Machine-learning estimates (not calculations)

single-layer SnSe on a Pd (111) electrode by ML-r2SCAN+rVV10 with HSE06 band edges (remark: this method failed a lab check) => n-type barrier height 0.71 eV
orthorhombic SrSe4Ge2 (Cmmm, #65) by ML-r2SCAN => B0 31.0 GPa
monoclinic Ca3B7Zr4 (C2/m, #12) by ML-r2SCAN => predicted Eg 0.00 eV
orthorhombic Zr3PdO8 (Fmm2, #42), (110) slab by ML-r2SCAN+rVV10 => γ_surf 1.60 J/m^2
monoclinic Tl2Ce2HfS6 (C2/m, #12) by ML-r2SCAN+rVV10 => hole mass 34 m0
Y2GeO4 (Pnma), at 300 K by ML-r2SCAN+U => monoisotopic lattice thermal conductivity 3.9 W/(m K)
amorphous B76Mg16Al8 oxide by ML-r2SCAN+rVV10 (remark: a learned potential made the glass) => ΔE_form -2.65 eV/atom
triclinic BaAc2(SO3)4 (P-1, #2) by ML-r2SCANh => static dielectric constant κ 10.3
Y4TeS5 (C2/m) by ML-r2SCAN+rVV10 => predicted Eg 0.52 eV
GaSb/GaAs heterostructure, (001) orientation, at the in-plane lattice constant of InAs by ML-HSE06 + spin-orbit coupling (remark: this method failed a lab check) => CBO (GaAs relative to GaSb) -0.70 eV
Ba2HgReO6 (Fm-3m), (111) surface by ML-r2SCAN => workfunction 3.43 eV
triclinic ScAsO3S (P-1, #2), interstitial sulfur (S_i), under the most favorable growth conditions for the defect by ML-r2SCAN+rVV10 with HSE06 band edges (remark: further charges may be stable) => defect formation energy E^f for a mid-gap Fermi level 2.17 eV
Zr2Co2Si (C2/c) by ML-r2SCAN => B0 156 GPa
Sm2O3 (P-3m1), at 300 K by ML-r2SCAN => monoisotopic lattice thermal conductivity 5.9 W/(m K)
tetragonal Sr5Ge3 (I4/mcm, #140) by ML-r2SCAN => plasma energy 0.98 eV
monoclinic Cu8SnSi2 (C2/m, #12) by ML-r2SCAN => predicted Eg 0.00 eV
monoclinic Na2Ga2As2O (C2/m, #12) by ML-HSE06 => predicted Eg 1.70 eV
MoNi3 on a Ge (111) substrate by ML-r2SCAN with HSE06 band edges (remark: this method failed a lab check) => n-type barrier height 0.61 eV
trigonal Sr2CaO3 (P-3m1, #164), gadolinium replacing calcium (Gd_Ca) by ML-HSE06 (remark: further charges may be stable; 4f levels left out) => ε(1+/0) − Ev 4.92 eV
V5Si3 on 6H-SiC(0001) by ML-r2SCAN => interfacial energy 2.70 J/m^2
trigonal Mg2Al2S5 (P3m1, #156) by ML-r2SCAN+rVV10 => B0 46.2 GPa
P63/mmc BN(0001) on Cmc21 SrBi2Ta2O9(100) by ML-r2SCAN+rVV10 with HSE06 band edges => VBO (BN relative to SrBi2Ta2O9) 1.78 eV
Nb5Sn (Cmmm) by ML-r2SCAN => plasma energy 3.88 eV
CaSm2Cu2Si2 (R-3m) by ML-r2SCAN => shear modulus of elasticity 31.9 GPa
orthorhombic ErSCl (Pmmn, #59) by ML-r2SCAN => high-frequency dielectric constant ε∞ (r2SCAN) 4.16
rhombohedral LuScZrCoRu4 (R3m, #160), (0001) slab by ML-r2SCAN => γ_surf 2.17 J/m^2
monolayer ZrS2 on ZrC(100) by ML-r2SCAN+rVV10 with HSE06 band edges (remark: this method failed a lab check) => n-type barrier height 0.27 eV
hexagonal Ba2In3Ni5Sn4Au2 (P-62m, #189) by ML-r2SCAN => plasma energy 3.75 eV
interface between K (110) and SrSnO3 (001) by ML-r2SCAN+rVV10 with HSE06 band edges => n-type barrier height -0.19 eV
orthorhombic NiZrSnSe3 (Cmcm, #63) by ML-r2SCAN+rVV10 => plasma energy 0.47 eV
Ca5Au2 on a Si (111) substrate by ML-r2SCAN with HSE06 band edges (remark: this method failed a lab check) => n-type barrier height 0.44 eV
two-layer Li2WSe4 by ML-r2SCAN+rVV10 (remark: this method failed a lab check) => work of separation 0.205 J/m^2